{"compound": "Tl2CdSiTe4", "space_group": "I-42m", "method": "ML-r2SCAN+rVV10 shifted to the HSE06 gap", "birefringence at 589 nm": 0.37}
{"compound": "Ag5I2F3", "space_group": "C2/m", "method": "ML-r2SCAN shifted to the HSE06 gap", "birefringence at 589 nm": 0.130}